Output of a DFT surrogate.

The (100) surface of monoclinic Au₃Ir₂Ca (space group C2/c) was studied in ML-RPBE, where its E_ads of CO (RPBE) equals -1.3 eV.
a-Si-Y-O-N (cation ratio Si:Y = 82:18, N/(N+O) = 0.37) was studied in ML-r2SCAN+rVV10 (remark: a learned potential made the glass), where its energy of formation from the elements equals -2.4 eV per atom.
Within ML-r2SCAN+rVV10, two-layer Cr₂Se₅ (remark: this method failed a lab check) is found to have a work of separation of 0.43 J/m².
Within ML-r2SCAN with hybrid band edges, amorphous Zr0.6Al0.4O1.1N0.47 on monolayer MoS2 (remark: a learned potential made the glass; this method failed a lab check) is found to have a conduction band step from the semiconductor to the insulator of 1.6 eV.
a body-centered tetragonal In (101)/tetragonal WSi₂ (001) stack was studied in ML-r2SCAN+rVV10 (remark: this method failed a lab check), where its work of separation equals 1.8 J/m².
a-AlHfSrOx (Al:Hf:Sr = 50:32:18) was studied in ML-r2SCAN+rVV10 (remark: a learned potential made the glass), where its modulus of elasticity equals 116 GPa.
cubic AuNi₄Ge (space group F-43m) was studied in ML-DFT-r2SCAN, where its estimated E_gap equals 0.0 eV.
the CuZn (110)–α-MoB-structured WB (110) interface was studied in ML-r2SCAN+rVV10 (remark: this method failed a lab check), where its work of separation equals 3.0 J/m².
Within ML-DFT-r2SCAN, orthorhombic PdSr (space group Cmcm) is found to have an unscreened plasma frequency of 1.6 eV.
A neutral Ir vacancy in PtIrO4 (space group I41md) (Ir-rich) was studied in ML-DFT-r2SCAN, where its ΔE_f equals 4.2 eV.
Within ML-DFT-r2SCAN, monoclinic FrAs₂IO₈ (space group C2/m) is found to have an electron effective mass of 0.8 m_e.
the Ca₀.₅Pb₀.₅SnO₃/Ba₀.₅Pb₀.₅SnO₃ interface, (001) orientation, at the in-plane lattice constant of AgNbO₃ was studied in an ML model of a dielectric-dependent hybrid with spin–orbit coupling (remark: this method failed a lab check), where its valence band step from the second layer to the first layer equals 0.7 eV.